Estimated by a model fitted to DFT

Task: estimate the ML-predicted r2SCAN+rVV10 result for cubic zirconium oxysulfide (110) grown on cubic ruthenium monosilicide (110).
Answer: work of separation 1.4 J m⁻²

Task: estimate the ML-predicted r2SCAN+rVV10 result for scandium diboride (10−11) (aluminium diboride type) covered by CuZn (110) (remark: this method has passed no lab check, and failed one on pairs that react).
Answer: work of separation 2.7 J m⁻²

Q: What does ML-predicted r2SCAN+rVV10 give for bcc sodium (110) grown on cubic MgPd (100)?
A: The work of separation is 1.8 J m⁻².

Task: estimate the ML-predicted r2SCAN+rVV10 result for titanium disilicide (001) [Fddd] grown on tetragonal silver indium sulfide (110) (remark: this method failed a lab check: work of separation).
Answer: work of separation 1.4 J m⁻²

Task: estimate the ML-predicted r2SCAN+rVV10 result for fcc actinium (110) grown on fcc aluminum (100).
Answer: work of separation 1.7 J m⁻²

Q: What does ML-predicted r2SCAN+rVV10 give for bcc tungsten (110) grown on rhombohedral KErTe2 (10-14) (remark: this method failed a lab check: work of separation)?
A: The work of separation is 1.5 J m⁻².

Q: What does ML-predicted r2SCAN+rVV10 give for B2 TiRe (100) grown on rhombohedral Ba3Nb2O8 (01-12) (remark: this method failed a lab check: work of separation)?
A: The work of separation is 1.3 J m⁻².

Q: What does ML-predicted r2SCAN+rVV10 give for hexagonal Ru2B3 (10-11) grown on hexagonal titanium diboride (0001)?
A: The work of separation is 6 J m⁻².

Q: What does ML-predicted r2SCAN+rVV10 give for orthorhombic hafnium monosilicide (001) grown on tetragonal zirconium monosulfide (001)?
A: The work of separation is 1.5 J m⁻².

Q: What does ML-predicted r2SCAN+rVV10 give for bcc tantalum (110) grown on body-centered tetragonal indium (110)?
A: The work of separation is 2.7 J m⁻².

Q: What does ML-predicted r2SCAN+rVV10 give for orthorhombic ZrPtGe (001) grown on hexagonal vanadium diboride (10-11)?
A: The work of separation is 3 J m⁻².

Q: What does ML-predicted r2SCAN+rVV10 give for tetragonal Pt3Ge (101) grown on orthorhombic AlInN2 (010) [wurtzite (10-10)] (remark: this method failed a lab check: work of separation)?
A: The work of separation is 2.5 J m⁻².